Surrogate-model predictions

P6/mmm LaZn5(11-21) on P63mc Ru7B3(10-10) by ML-r²SCAN+rVV10 => W_sep 3.74 J/m²
C2/m TaAs2(20-1) on R-3m Pt2Te3(0001) by ML-r²SCAN+rVV10 => W_sep 0.62 J/m²
Hf(10-11) grown on YP(100) by ML-r²SCAN+rVV10 => W_sep 2.27 J/m²
SrPd2(100) grown on CoSi2(111) by ML-r²SCAN+rVV10 => W_sep 2.64 J/m²
TaNi2(112) grown on Cu(111) by ML-r²SCAN+rVV10 => W_sep 3.48 J/m²
Sr(001) on a Ti-ended Ti2SC(0001) substrate by ML-r²SCAN+rVV10 (remark: this method has passed no lab check, and failed one on pairs that react) => W_sep 1.57 J/m²
TlBiTe2(0001) grown on RbTbS2(0001) by ML-r²SCAN+rVV10 => W_sep 0.35 J/m²
NiB(010) grown on NbP(001) by ML-r²SCAN+rVV10 => W_sep 3.9 J/m²
Ge2Sb2Te5(0001) grown on SrF2(111) by ML-r²SCAN+rVV10 => W_sep 0.28 J/m²
KSmS2(0001) grown on Ca2PI(0001) by ML-r²SCAN+rVV10 => W_sep 0.21 J/m²
Mo2C(010) grown on Cu(110) by ML-r²SCAN+rVV10 => W_sep 3.52 J/m²
Ni2In3(0001) grown on CrB(010) by ML-r²SCAN+rVV10 => W_sep 2.89 J/m²